Machine-learning estimates for materials that may not exist.

| Crystal | Theory | Remark | Work of separation W_sep [J m⁻²] |
|---|---|---|---|
| tetragonal Sn (110) deposited on tetragonal HfSiO₄ (101) | ML-r2SCAN+rVV10 | this method failed a lab check | 0.78 |
| hexagonal Ti (10-11) deposited on cubic NaH (100) | ML-r2SCAN+rVV10 | this method failed a lab check | 1.21 |
| P4/nmm LaOBr(001) on P63/mmc SrAgP(10-10) | ML-r2SCAN+rVV10 | this method failed a lab check | 0.28 |
| cubic BeSe (110) deposited on rhombohedral GaGeTe (0001) | ML-r2SCAN+rVV10 | this method failed a lab check | 0.22 |
| P4/mbm RbAlF4(001) on P63/mmc MoTe2(0001) | ML-r2SCAN+rVV10 | this method failed a lab check | 0.17 |
| monoclinic NiWO₄ (120) deposited on orthorhombic LaGaO₃ (110) | ML-r2SCAN+rVV10 | this method failed a lab check | 1.51 |
| cubic Cu (100) deposited on tetragonal YVO₄ (110) | ML-r2SCAN+rVV10 | this method failed a lab check | 0.89 |
| cubic PbF₂ (111) deposited on orthorhombic Ag₂GeO₃ (001) | ML-r2SCAN+rVV10 | this method failed a lab check | 0.93 |
| hexagonal ZnS (10-10) [4H polytype] deposited on cubic Ti₃InN (100) | ML-r2SCAN+rVV10 | this method failed a lab check | 1.78 |
| Im-3m Mo(110) on Amm2 BaTiO3(010) | ML-r2SCAN+rVV10 | this method failed a lab check | 1.83 |
| I-4 Ni3P(110) on Pnma MoO3(100) | ML-r2SCAN+rVV10 | this method failed a lab check | 0.89 |
| SiO₂ (101) (P4₁2₁2) deposited on tetragonal LiOH (001) | ML-r2SCAN+rVV10 | this method failed a lab check | 1.13 |